Surrogate-model predictions

We ran ML-estimated HSE on a B–Co defect pair ($\mathrm{B_{C}}$–$\mathrm{Co_{i}}$) in 3C-carborundum (remark: shallow levels aren't counted) and found that its E$_{CBM}$ - E(+/0) is 0.74 eV. When an Al–N defect pair ($\mathrm{Al_{Si}}$–$\mathrm{N_{O}}$) in α-quartz silicon(IV) oxide is calculated with ML-estimated HSE, the binding energy E$_b$ (positive means attraction) for $\mathrm{Al_{Si}}$[0] + $\mathrm{N_{O}}$[0] ⇌ ($\mathrm{Al_{Si}}$–$\mathrm{N_{O}}$)[0] is 1.55 eV. We ran estimated HSE on an Y–Li defect pair ($\mathrm{Y_{Ca}}$–$\mathrm{Li_{i}}$) in calcium difluoride [Fm$\bar{3}$m, cubic] and found that its binding energy E$_b$ (positive means attraction) for Fermi energy at mid-gap is -0.43 eV. We ran ML-estimated HSE on Sc on Al's site next to interstitial Co in wurtzite AlN [P63mc] (remark: shallow levels aren't counted) and found that its E(2+/+) - E$_{VBM}$ is 1.59 eV. When an Ag–F defect pair ($\mathrm{Ag_{Si}}$–$\mathrm{F_{i}}$) in zircon (ZrSiO$_4$) is calculated with ML-estimated HSE (remark: shallow levels aren't counted), the E$_{CBM}$ - E(2-/3-) is 3.45 eV. We ran ML-predicted HSE on a Sb–Mn defect pair ($\mathrm{Sb_{Ga}}$–$\mathrm{Mn_{i}}$) in CuAu-I ordered In$_{0.5}$Ga$_{0.5}$As (compositionally ordered alloy) and found that its binding energy E$_b$ (positive means attraction) for $\mathrm{Sb_{Ga}}$[2+] + $\mathrm{Mn_{i}}$[0] ⇌ ($\mathrm{Sb_{Ga}}$–$\mathrm{Mn_{i}}$)[2+] is 0.05 eV. When an In–Na defect pair ($\mathrm{In_{Ga}}$–$\mathrm{Na_{Ga}}$) in gallium mononitride is calculated with ML-predicted HSE (remark: shallow levels aren't counted), the E(+/0) - E$_{VBM}$ is 0.11 eV. When interstitial Y diffusion in ordered ferroelectric Hf$_{0.5}$Zr$_{0.5}$O$_2$ (charge state +3) is calculated with ML-predicted r²SCAN, the migration barrier is 2.42 eV. When Ge on In's site next to Lu on In's site in bixbyite In2O3 [Ia-3] is calculated with ML-HSE, the binding energy E$_b$ (positive means attraction) for $\mathrm{Ge_{In}}$[+] + $\mathrm{Lu_{In}}$[0] ⇌ ($\mathrm{Ge_{In}}$–$\mathrm{Lu_{In}}$)[+] is 0.05 eV. When a Fe–Mg defect pair ($\mathrm{Fe_{Cu}}$–$\mathrm{Mg_{Cu}}$) in cuprite red copper oxide is calculated with ML-predicted HSE, the binding energy E$_b$ (positive means attraction) for neutral pair from neutral constituents is 0.48 eV. When Al on Si's site next to Ba on Si's site in β-Si3N4 [P63/m] is calculated with ML-estimated HSE, the binding energy E$_b$ (positive means attraction) for Fermi energy at the conduction band edge is -1.06 eV. When a Ge–Sb defect pair ($\mathrm{Ge_{Be}}$–$\mathrm{Sb_{Be}}$) in wurtzite beryllium monoxide is calculated with ML-predicted HSE, the binding energy E$_b$ (positive means attraction) for $\mathrm{Ge_{Be}}$[2-] + $\mathrm{Sb_{Be}}$[-] ⇌ ($\mathrm{Ge_{Be}}$–$\mathrm{Sb_{Be}}$)[3-] is 0.48 eV. We ran estimated HSE on Ag on Si's site next to interstitial vanadium (V, which isn't a vacancy) in diamond cubic Si [Fd-3m] (remark: shallow levels aren't counted) and found that its E(+/0) - E$_{VBM}$ is 0.3 eV. We ran ML-HSE on In on Hf's site next to Zn on Si's site in HfSiO4 [I41/amd] (remark: shallow levels aren't counted) and found that its E$_{CBM}$ - E(-/2-) is 5.52 eV. When interstitial H diffusion in zinc-blende boron monoarsenide (charge state -1) is calculated with estimated r²SCAN, the migration barrier is 1.12 eV. When a Ca–Ti defect pair ($\mathrm{Ca_{Al}}$–$\mathrm{Ti_{Al}}$) in rhombohedral lanthanum aluminium oxide [R$\bar{3}$c, rhombohedral] is calculated with ML-estimated HSE (remark: shallow levels aren't counted), the E$_{CBM}$ - E(0/-) is 1.1 eV. We ran estimated HSE on a B–Cl defect pair ($\mathrm{B_{Mo}}$–$\mathrm{Cl_{S}}$) in 2H-moly disulfide [P6$_3$/mmc, hexagonal] (remark: shallow levels aren't counted) and found that its E(-/2-) - E$_{VBM}$ is 0.93 eV. We ran ML-predicted HSE on a Sn–vacancy defect pair ($\mathrm{Sn_{Ge}}$–$\mathrm{V_{Si}}$) in zinc-blende Si$_{0.5}$Ge$_{0.5}$ (compositionally ordered alloy) (remark: shallow levels aren't counted) and found that its E(+/0) - E$_{VBM}$ is 0.07 eV. We ran ML-estimated r²SCAN on interstitial Cu diffusion in bixbyite yttrium sesquioxide (charge state +2) and found that its migration barrier is 1.07 eV. We ran ML-estimated HSE on a C–O defect pair ($\mathrm{C_{O}}$–$\mathrm{O_{i}}$) in A-lanthanum sesquioxide (remark: shallow levels aren't counted) and found that its E(2-/4-) - E$_{VBM}$ is 4.02 eV. We ran surrogate HSE on a C–Ca defect pair ($\mathrm{C_{Ge}}$–$\mathrm{Ca_{Ge}}$) in rutile germanium(IV) oxide and found that its binding energy E$_b$ (positive means attraction) for $\mathrm{C_{Ge}}$[0] + $\mathrm{Ca_{Ge}}$[2-] ⇌ ($\mathrm{C_{Ge}}$–$\mathrm{Ca_{Ge}}$)[2-] is 0.86 eV. We ran surrogate HSE on a Sb–Si defect pair ($\mathrm{Sb_{Zn}}$–$\mathrm{Si_{Zn}}$) in zinc telluride and found that its binding energy E$_b$ (positive means attraction) for $\mathrm{Sb_{Zn}}$[0] + $\mathrm{Si_{Zn}}$[2+] ⇌ ($\mathrm{Sb_{Zn}}$–$\mathrm{Si_{Zn}}$)[2+] is 0.19 eV. When a Ca–P defect pair ($\mathrm{Ca_{Zr}}$–$\mathrm{P_{O}}$) in m-zirconium(IV) oxide is calculated with surrogate HSE (remark: shallow levels aren't counted), the E(-/3-) - E$_{VBM}$ is 3.14 eV. When a Be–Cl defect pair ($\mathrm{Be_{C}}$–$\mathrm{Cl_{C}}$) in cubic diamond (carbon) is calculated with ML-HSE (remark: shallow levels aren't counted), the E(+/0) - E$_{VBM}$ is 2.34 eV.